Surrogate-model predictions

ML-predicted DFT-HSE06 predicts that titanium on the indium site complexed with the beryllium interstitial (Ti_In–Beᵢ) in bixbyite indium oxide [Ia3̄] has an E_bind (Ti_In[1+] + Beᵢ[2+] -> (Ti_In-Beᵢ)[3+], positive = bound) of -0.51 eV.
ML-estimated DFT-HSE06 predicts that Ca on Sn's site next to Si on Sn's site in rutile SnO2 [P42/mnm] has an E_bind (neutral defects, positive = bound) of 1.09 eV.